Surrogate-model predictions

According to ML-predicted r2SCAN+rVV10, Li(110)/NiSi(011) (remark: this method has passed no lab check, and failed one on pairs that react) has an ideal work of separation (W_sep) of 2.6 J m-2.
At the ML-predicted r2SCAN+rVV10 level, a F-43m YNiSb(100)/F-43m InAs(100) junction shows a separation work of 2.19 J m-2.
At the ML-predicted r2SCAN+rVV10 level, a Pm-3m HoTl(110)/F-43m LiAlGe(110) junction (remark: this method failed a lab check: work of separation) shows a separation work of 1.53 J m-2.
According to ML-predicted r2SCAN+rVV10, a Fd-3m Ge(110)/R-3m NaHF2(01-12) junction has a separation work of 0.27 J m-2.
At the ML-predicted r2SCAN+rVV10 level, Im-3m Ra(110) on Pnma PtSi(101) shows a separation work of 2.04 J m-2.
According to ML-predicted r2SCAN+rVV10, a P63/mmc Be(10-10)/P6/mmm YSi2(10-10) junction has a separation work of 2.08 J m-2.
At the ML-predicted r2SCAN+rVV10 level, Fd-3m LiGa(111) on P63/mmc Ti2AlN(0001) shows a separation work of 2.49 J m-2.
According to ML-predicted r2SCAN+rVV10, Fm-3m Cu(111) on Fm-3m YB12(111) has a separation work of 4.15 J m-2.
According to ML-predicted r2SCAN+rVV10, a P63/mmc Cd(0001)/P63/mmc La(0001) junction has a separation work of 1.73 J m-2.
At the ML-predicted r2SCAN+rVV10 level, a R-3c Al2O3(01-12)/Cmcm CsCuO(100) junction shows a separation work of 1.02 J m-2.
According to ML-predicted r2SCAN+rVV10, a C2 Ni5Ge3(100)/P-6m2 InSe(0001) junction (remark: this method failed a lab check: work of separation) has a separation work of 0.89 J m-2.
At the ML-predicted r2SCAN+rVV10 level, P21/m HfTe3(001) on P4/mmm CoPt(101) shows a separation work of 1.26 J m-2.
According to ML-predicted r2SCAN+rVV10, Ir(001)/diamond-structured C(110) (remark: this method failed its lab check) has an ideal work of separation (W_sep) of 4.91 J m-2.
According to ML-predicted r2SCAN+rVV10, an I4/mmm Hf3Te2(001)/Fd-3m Si(110) junction (remark: this method failed a lab check: work of separation) has a separation work of 0.59 J m-2.
At the ML-predicted r2SCAN+rVV10 level, Co(0001)/ZnF2(100) (remark: this method has passed no lab check, and failed one on pairs that react) shows an ideal work of separation (W_sep) of 0.62 J m-2.
According to ML-predicted r2SCAN+rVV10, I-42m Cu2CdSiTe4(001) on I-42d CuInTe2(001) has a separation work of 0.64 J m-2.
At the ML-predicted r2SCAN+rVV10 level, a Pbca PdS2(001)/I-42d SiO2(001) junction shows a separation work of 0.47 J m-2.
According to ML-predicted r2SCAN+rVV10, a Fd-3m YIr2(110)/Fm-3m Th(110) junction has a separation work of 4.24 J m-2.
At the ML-predicted r2SCAN+rVV10 level, a Pm-3m LuMg(100)/I-42d ZnSnAs2(100) junction (remark: this method failed a lab check: work of separation) shows a separation work of 2.9 J m-2.
At the ML-predicted r2SCAN+rVV10 level, Sr(001) on Li-ended LiAlO2(101) (γ-LiAlO2 structure) (remark: this method failed a lab check: a work of adhesion's change between two substrates) shows an ideal work of separation (W_sep) of 0.71 J m-2.
According to ML-predicted r2SCAN+rVV10, a Pm-3m ZrIr3(110)/Pn-3m SiC2N4(100) junction (remark: this method failed a lab check: work of separation) has a separation work of 1.27 J m-2.
At the ML-predicted r2SCAN+rVV10 level, a Fm-3m PtSn2(110)/F-43m AlAs(110) junction (remark: this method failed a lab check: work of separation) shows a separation work of 0.86 J m-2.
At the ML-predicted r2SCAN+rVV10 level, a P4/nmm LaCuOS(001)/Pm-3m ScF3(100) junction shows a separation work of 0.4 J m-2.
At the ML-predicted r2SCAN+rVV10 level, a Fm-3m ThSe(100)/P42/mnm CrO2(100) junction shows a separation work of 3.21 J m-2.
At the ML-predicted r2SCAN+rVV10 level, Ir(001)/VSi-terminated V3Si(001) (remark: this method has passed no lab check, and failed one on pairs that react) shows an ideal work of separation (W_sep) of 6.14 J m-2.
According to ML-predicted r2SCAN+rVV10, Pm-3n Mo3Ga(100) on Pnnm CuSe2(010) has a separation work of 2.95 J m-2.
At the ML-predicted r2SCAN+rVV10 level, Fm-3m ScSb(100) on Pnma TiB(101) shows a separation work of 2.44 J m-2.
At the ML-predicted r2SCAN+rVV10 level, a Cmcm YGe3(021)/Pmmn CuTe(001) junction shows a separation work of 0.41 J m-2.
According to ML-predicted r2SCAN+rVV10, a Cmc21 WP2(010)/R-3m Y2C(10-14) junction has a separation work of 2.43 J m-2.
At the ML-predicted r2SCAN+rVV10 level, a F-43m BeTe(110)/Cc Cu2SiSe3(010) junction shows a separation work of 1.18 J m-2.
At the ML-predicted r2SCAN+rVV10 level, Fm-3m SnF3(110) on P63/mmc AgAlO2(10-10) shows a separation work of 0.75 J m-2.
At the ML-predicted r2SCAN+rVV10 level, an I4/mcm Nb5Si3(101)/P63/mmc Hf(0001) junction shows a separation work of 4.12 J m-2.